Estimates, from a fitted model

Table. ML-estimated room-temperature thermal conductivity [W/(m K)].
Li9YAs4, 2.67
Rb₂TlCl₃, 0.60
Nb₂SB₀.₁₃Y₀.₈₇, 9.0
GaSb₂, 4.43
La2SrMoO6, 2.17
Ga0.05Ge0.95, 9.7
Sb4Fe3Co3, 8.8
Ca2.958Mn0.003Tb0.099Al1.94Si2.7Ti0.3O12, 6.2
Ho₅(GeSi)₂, 7.9
CuSbSH₂, 2.09
ordered BaS₀.₂₅Se₀.₇₅, 3.40
Cu3SnAs7, 2.47
Hg₀.₄₈Cd₀.₅₂Te, 1.24
BeSiPAs, 34.5
CsBa2F5, 1.44
BaMn3O7, 2.77
LiY₀.₇₃Lu₀.₂₇F₄, 4.36
K₃FeTe₃, 0.91
MgReSeO, 4.36
HfAgAs₂, 8.6
K₀.₉₄Rb₀.₀₆MgBi, 2.48
AgPrSe₂, 0.91
Yb3As5O12, 2.81
half-Heusler ErPtSb, 3.16
MgAg₀.₉₀₂₅Li₀.₀₄₇₅Sb, 19.8
Cs₃Bi₄S₃, 0.53
Ca4ErFe3O10 (Cm), 3.93
CaNiSb, 21.8
Ga₄Cu₃Pb₂O₁₁, 2.89
TlAlTe2 (I4/mcm), 0.61
Na₆GaP₃, 1.77
LiY₀.₈Yb₀.₂F₄, 3.65